ZrAs on Ge(111) by ML-r2SCAN with HSE06 band edges (remark: this method failed a lab check) → n-type barrier height 0.4 eV
BaMgSiO₄ (P2₁3), at 300 K by ML-r²SCAN → isotopically pure lattice thermal conductivity 1.8 W/mK
Sr6MgCoSO (Cm), Mg and Sr on each other's sites, charge: 0 by ML-r²SCAN → swap energy ΔE_swap for two nearby atoms 1.0 eV
Mo (Im3̄m), Co at infinite dilution by ML-r²SCAN → heat of solution ΔH_sol from the pure element 0.9 eV
K₂SnS₃ (P1̄), sulfur on the potassium site, in the growth that favours it most by ML-r2SCAN with HSE06 band edges (remark: further charges may be stable) → defect formation energy E^f for a mid-gap Fermi level 1.3 eV
a-Si₀.₈₆La₀.₁₄O₀.₉₆₅N₀.₆₄₃ by ML-r²SCAN (remark: a learned potential made the glass) → static dielectric constant ε0 9
Ba3Al3Cr2MoAu6 (Fmm2) by ML-r²SCAN → estimated VBM–CBM gap 0.0 eV
Co₄₃Fe₂₇P₃₀ metallic glass by ML-r²SCAN (remark: a learned potential made the glass; the modulus is about 15% above a fully relaxed glass's) → tensile modulus 169 GPa